Estimates for ideal, clean interfaces

## Fm-3m Yb(110) on Fm-3m Rh(111)
ML-r2SCAN+rVV10 results
work of separation: 3 J/m²

## Fm-3m DyH2(110) on P-6m2 MoC(11-20)
ML-r2SCAN+rVV10 results
work of separation: 2.87 J/m²

## I4/mmm Na<sub>2</sub>HgO<sub>2</sub> (110)/F-43m GaAs (110) interface
ML-r2SCAN+rVV10 results
work of separation: 0.47 J/m²

## Au (111) deposited on Sr<sub>2</sub>TiO<sub>4</sub> (001)
ML-r2SCAN+rVV10 results
remark: this method failed a lab check: a work of adhesion's change between two substrates
work of separation: 0.81 J/m²

## Pm-3m TiRu(110) on Fm-3m TaN(100)
ML-r2SCAN+rVV10 results
work of separation: 3.59 J/m²

## Ni(001) on TaSi2(0001) (C40 structure)
ML-r2SCAN+rVV10 results
remark: this method has passed no lab check, and failed one on pairs that react
work of separation: 5.15 J/m²

## I4<sub>1</sub>/amd YSi<sub>2</sub> (001)/Pm-3m Cu<sub>3</sub>Au (100) interface
ML-r2SCAN+rVV10 results
work of separation: 3.17 J/m²

## R-3m RbDyO2(10-11) on P42/mnm MnO2(101)
ML-r2SCAN+rVV10 results
work of separation: 1.36 J/m²

## P63/mmc Ti(0001) on Fm-3m Co2MnGe(100)
ML-r2SCAN+rVV10 results
work of separation: 5.45 J/m²

## Pm-3m TiRe (111)/Pm-3m Ni<sub>3</sub>Si (111) interface
ML-r2SCAN+rVV10 results
work of separation: 4.39 J/m²

## Im-3m Na (110)/Pnnm CaBr<sub>2</sub> (100) interface
ML-r2SCAN+rVV10 results
remark: this method failed a lab check: work of separation
work of separation: 0.18 J/m²

## Fm-3m Co<sub>2</sub>MnGe (100)/P-6m2 NbN (10-12) interface
ML-r2SCAN+rVV10 results
work of separation: 4.55 J/m²

## Pnma CaTiO<sub>3</sub> (001)/F-43m GaP (110) interface
ML-r2SCAN+rVV10 results
work of separation: 1.23 J/m²

## F-43m GaSb(100) on Fm-3m TmN(100)
ML-r2SCAN+rVV10 results
work of separation: 0.84 J/m²

## R-3m KNdTe<sub>2</sub> (0001)/P6<sub>3</sub>mc BeO (10-10) interface
ML-r2SCAN+rVV10 results
work of separation: 0.35 J/m²

## Pm-3m ZrRu(100) on Pm-3n W(100)
ML-r2SCAN+rVV10 results
work of separation: 5.7 J/m²

## P63/mcm Y5Ge3(0001) on R-3m Bi2Te2S(0001)
ML-r2SCAN+rVV10 results
remark: this method failed a lab check: work of separation
work of separation: 1.92 J/m²

## P4/mcc TaTe<sub>4</sub> (110)/Pnma GdGaO<sub>3</sub> (001) interface
ML-r2SCAN+rVV10 results
remark: this method failed a lab check: work of separation
work of separation: 0.36 J/m²

## P4/mmm CuAu(001) on Im-3m Cr(110)
ML-r2SCAN+rVV10 results
work of separation: 3.84 J/m²

## Pm-3m ScRh3(111) on R-3m Bi2Te2Se(0001)
ML-r2SCAN+rVV10 results
remark: this method failed a lab check: work of separation
work of separation: 1.65 J/m²

## Cmcm Nb2B3(010) on Pm-3m MgPd(100)
ML-r2SCAN+rVV10 results
work of separation: 4.57 J/m²

## Pnnm CrB<sub>4</sub> (100)/I-42d ZnSnP<sub>2</sub> (100) interface
ML-r2SCAN+rVV10 results
remark: this method failed a lab check: work of separation
work of separation: 2.6 J/m²

## Ce(001) on IrO2(110) (rutile structure)
ML-r2SCAN+rVV10 results
remark: this method has passed no lab check, and failed one on pairs that react
work of separation: 5.55 J/m²

## I4/mmm Pt<sub>2</sub>Si (100)/Im-3m Fe (110) interface
ML-r2SCAN+rVV10 results
work of separation: 4.26 J/m²

## Pm-3m CoAl(100) on Fddd Ag2SO4(111)
ML-r2SCAN+rVV10 results
remark: this method failed a lab check: work of separation
work of separation: 2 J/m²

## Pm-3m ThRh<sub>3</sub> (100)/P4<sub>2</sub>/mnm CrO<sub>2</sub> (100) interface
ML-r2SCAN+rVV10 results
work of separation: 2.54 J/m²

## P6<sub>3</sub>mc AlN (10-10)/R-3m KLaTe<sub>2</sub> (10-14) interface
ML-r2SCAN+rVV10 results
work of separation: 1.38 J/m²

## Be (0001) deposited on Sr-terminated SrZrO<sub>3</sub> (101)
ML-r2SCAN+rVV10 results
remark: this method failed a lab check: a work of adhesion's change between two substrates
work of separation: 0.97 J/m²

## Pnma PtSi(011) on P63/mmc AuSn(10-11)
ML-r2SCAN+rVV10 results
work of separation: 1.75 J/m²

## Cmcm Hf3AlN(001) on I4/mcm Ir3Si(110)
ML-r2SCAN+rVV10 results
work of separation: 6.12 J/m²

## Pm-3m NiAl (110)/P-6m2 LiPd (0001) interface
ML-r2SCAN+rVV10 results
work of separation: 3.01 J/m²

## R-3m Sb (0001)/Pm-3m BaNbO<sub>3</sub> (111) interface
ML-r2SCAN+rVV10 results
work of separation: 1.46 J/m²